ML estimates for real and hypothetical materials (not simulated directly)

LaVRh$_2$Sb$_2$ (Pmn2$_1$) was studied in ML-r²SCAN, where its effective mass of electrons equals 1.67 m0.
Within ML-r²SCAN, Mo with O in solid solution (600 K) is found to have a segregation free energy at grain boundaries (ΔF$_{seg}$) of -2.68 eV.
the Ag (100)/monolayer ZrS$_2$ contact was studied in ML-r2SCAN+rVV10, where its W$_{ad}$ (unrelaxed) equals 0.88 J/m^2.
Ac$_8$Be$_3$Zn$_3$O$_{18}$ (P2$_1$2$_1$2$_1$) was studied in ML-r²SCAN, where its mean linear CTE at 300 K equals 9.7 10⁻⁶/K.
Within ML-r²SCAN, Ni2FeAs3 (P63/mmc) is found to have a bulk modulus B$_0$ of 124 GPa.
Within ML-r2SCAN+U, SrFe$_2$O$_4$ (Ia$\bar{3}$d) (remark: without LO-TO splitting) is found to have a maximum zone-center phonon frequency (no LO-TO splitting) of 731 1/cm.
CuZn(110) on TaC(001) (rock salt structure) was studied in ML-r2SCAN+rVV10 (remark: this method failed a lab check), where its W$_{sep}$ equals 2.03 J/m^2.
Within ML-r²SCAN, MgTi$_8$Zn$_3$Co$_3$B$_9$ (Amm2) is found to have an estimated band-gap energy of 0.00 eV.